Estimates, from a fitted model

Columns: ML-estimated mean atomic volume [Å³]; ML-estimated bulk modulus K [GPa]
Ca1 Ge3 S6 Sr2, 23.9 45
As2 Ba1 Mg2, 26.9 45
La1 O4 Sr2, 16.97 90
Ag1 B5 Ba1 O9, 11.90 54
Rb2Sr3I2Cl10, 32.0 17
Ca1 Ge2 Mo2, 18.60 110
MnAs<sub>0.75</sub>P<sub>0.25</sub>RuO<sub>6</sub>, 11.33 110
orthorhombic Bi2 Ca1 Se4 (Pnma), 28.0 43
C6 K15 N3 O1 V2, 25.4 23
Br6 H4 P1 Ta1, 23.3 10
Br2 O1 Re1, 22.5 29
SiBH<sub>8</sub>C<sub>2</sub>I<sub>3</sub>, 17.32 9
Co2 K2 O12 S3, 13.20 41
I2 O1 S1 Sb2, 28.5 19
F6 K2 Na1 Y1, 16.41 38
NaNb<sub>4</sub>Tl<sub>2.7</sub>K<sub>0.3</sub>P<sub>2</sub>O<sub>17</sub>, 14.49 72
Cl10 Cs7, 38.3 12
ZnS<sub>0.3</sub>Se<sub>0.7</sub>O<sub>4</sub>, 12.43 66
Co1 Er3 Si2, 20.5 90
Sr0.94Dy0.06Ga2 (P6/mmm), 25.6 47
H6 Pd1 Rb2 S6, 19.39 13
Ba2 Mn1 O4, 15.75 90
Mg2 Na2 S15 Si6, 22.0 31
NaBrCl2O2, 21.4 14